ML-r2SCAN+rVV10 with HSE06 band edges predicts that Pnma PtSi(100) on Fm-3m CaO(100) (remark: this method failed a lab check) has a Schottky barrier height for electrons of 1.7 eV.
ML-r2SCAN+rVV10 gives bilayer ScHCl (remark: this method failed a lab check) a work of separation W<sub>sep</sub> of 0.23 J m⁻².
an ML model of a dielectric-dependent hybrid + spin-orbit coupling predicts that the interface of NaTa<sub>x</sub>Sb<sub>1−x</sub>O<sub>3</sub> (x = 0.5) with AgSbO<sub>3</sub>, strained to NdGaO<sub>3</sub> (001) (remark: this method failed a lab check) has a conduction-band edge of AgSbO<sub>3</sub> above that of NaTa<sub>0.5</sub>Sb<sub>0.5</sub>O<sub>3</sub> of -3.0 eV.
ML-r2SCAN with HSE06 band edges predicts that Zr on Y's site in YCuSe2 (C2/m) (remark: further charges may be stable) has an ε(+/0) − E<sub>v</sub> of 1.3 eV.
ML-r2SCAN+rVV10 with HSE06 band edges gives WSSe monolayer (Se side down) in contact with HfTe<sub>2</sub> (remark: this method failed a lab check) a Schottky barrier height for electrons of 1.5 eV.
ML-r2SCAN+rVV10 gives the (11-22) surface plane of HfGe<sub>4</sub>Bi<sub>5</sub> (P6/mmm) a γ<sub>surf</sub> of 0.5 J m⁻².
ML-r2SCAN+U predicts that the (10-10) surface plane of Mg<sub>2</sub>Ti<sub>3</sub>O<sub>8</sub> (P6<sub>3</sub>mc) has an E<sub>vac</sub> − E<sub>VBM</sub> of 7.3 eV.
ML-DFT-r2SCAN gives a dilute Co dopant in palladium (Pd) a dissolution energy from the elemental solute of -0.1 eV.
ML-DFT-r2SCAN gives amorphous 58MgO–42HfO<sub>2</sub> (mol%) (remark: a learned potential made the glass) a static dielectric constant ε<sub>0</sub> of 15.
ML-r2SCAN+rVV10 with HSE06 band edges gives SrH<sub>2</sub> (001) on top of tetragonal BaTiO<sub>3</sub> (110), coincidence cell 2 a valence-band edge of SrH<sub>2</sub> above that of BaTiO<sub>3</sub> of 1.4 eV.
ML-DFT-r2SCAN predicts that Ba<sub>2</sub>Cu<sub>3</sub>Zn (Fmmm) has a modulus of rigidity (G) of 13 GPa.
ML-r2SCAN+rVV10 gives Ba2 Cd2 Cl16 Hg2 K1 Ru1 (P-1, triclinic) a hole effective mass of 14 m₀.
ML-HSE06 + spin-orbit coupling predicts that the interface of In<sub>0.6875</sub>Al<sub>0.125</sub>Ga<sub>0.1875</sub>As<sub>0.875</sub>Sb<sub>0.125</sub> with InP, strained to GaSb (001) (remark: this method failed a lab check) has a valence-band edge of In<sub>0.6875</sub>Al<sub>0.125</sub>Ga<sub>0.1875</sub>As<sub>0.875</sub>Sb<sub>0.125</sub> above that of InP of 0.3 eV.
ML-DFT-r2SCAN predicts that largely disordered PtY on amorphous ZrO2 (remark: a learned potential made the glass; this method failed a lab check) has a Φ<sub>m</sub>,eff of 3.5 eV.
ML-r2SCAN+rVV10 predicts that Ti8GePb7Se24 (Imm2) has a K<sub>0</sub> of 40 GPa.
ML-DFT-r2SCAN predicts that Bi<sub>8</sub>SiCl<sub>6</sub> (C2/c) has a modulus of rigidity (G) of 5 GPa.
ML-r2SCAN+rVV10 with HSE06 band edges gives Bi<sub>2</sub>Te<sub>2</sub>Se (0001) on top of SrCu<sub>2</sub>O<sub>2</sub> (100) a valence-band edge of Bi<sub>2</sub>Te<sub>2</sub>Se above that of SrCu<sub>2</sub>O<sub>2</sub> of -0.1 eV.
ML-r2SCAN+rVV10 with HSE06 band edges predicts that P63/mmc C(0001) on I4/mmm Th2N2Te(103) (remark: this method failed a lab check) has a Schottky barrier height for electrons of 2.1 eV.
ML-r2SCAN+U predicts that the (10-1) surface of Na3Mn2SbO6 (C2/m) (from the bulk band edges) has an E<sub>vac</sub> − E<sub>VBM</sub> of 4.0 eV.
ML-r2SCAN+rVV10 with HSE06 band edges gives the Mo (110)/Sr-terminated orthorhombic perovskite-structured SrHfO<sub>3</sub> (010) interface a Schottky barrier height for electrons of 1.7 eV.
ML-r2SCAN+rVV10 with HSE06 band edges predicts that the CuAu (101)/Si<sub>3</sub>N<sub>4</sub> (10−10) (β-silicon nitride type) interface has a Schottky barrier height for electrons of 3.9 eV.
ML-r2SCAN+rVV10 predicts that a-Si<sub>0.62</sub>B<sub>0.38</sub>O<sub>1.551</sub>N<sub>0.172</sub> (remark: a learned potential made the glass) has a density of 2.1 g/cm³.
ML-DFT-r2SCAN gives PdPt6In (I4/mmm) a K<sub>0</sub> of 232 GPa.
ML-DFT-r2SCAN gives La<sub>8</sub>As<sub>3</sub>SeS<sub>4</sub> (R-3m) a plasma frequency ω<sub>p</sub> of 3.8 eV.
ML-r2SCAN+rVV10 predicts that the K (110)/tugarinovite-structured WO<sub>2</sub> (100) interface (remark: this method failed a lab check) has a W<sub>sep</sub> of 1.2 J m⁻².
ML-DFT-r2SCAN predicts that NiAu<sub>2</sub>P<sub>3</sub> (Cc) (remark: without LO-TO splitting) has an ω<sub>max</sub>(Γ) of 453 1/cm.
ML-DFT-r2SCAN gives HfNb<sub>2</sub>VBiSe<sub>7</sub> (P-1) a room-temperature resistivity of 169 μΩ-cm.
an ML model of a dielectric-dependent hybrid + spin-orbit coupling predicts that the interface of β-Ga<sub>2</sub>O<sub>3</sub> with β-(Al<sub>x</sub>Ga<sub>1−x</sub>)<sub>2</sub>O<sub>3</sub> (x = 0.75), strained to β-Al<sub>0.25</sub>Ga<sub>1.75</sub>O<sub>3</sub> (001) (remark: this method failed a lab check) has a valence-band edge of β-Ga<sub>2</sub>O<sub>3</sub> above that of β-Al<sub>1.5</sub>Ga<sub>0.5</sub>O<sub>3</sub> of 0.3 eV.
ML-r2SCAN with HSE06 band edges predicts that the PdZn–6H-SiC (000-1) interface (remark: this method failed a lab check) has a Schottky barrier height for electrons of 1.1 eV.
ML-DFT-r2SCAN gives cesium hexafluorostannate (Cs<sub>2</sub>SnF<sub>6</sub>) (P-3m1) a hole effective mass of 23 m₀.
ML-DFT-r2SCAN predicts that Ti<sub>3</sub>Cu<sub>4</sub>Zn<sub>2</sub> (Cccm) has a predicted band-gap energy of 0.0 eV.
ML-DFT-r2SCAN gives BaMg<sub>9</sub>Ag<sub>3</sub> (C2/m) a plasma frequency ω<sub>p</sub> of 4.3 eV.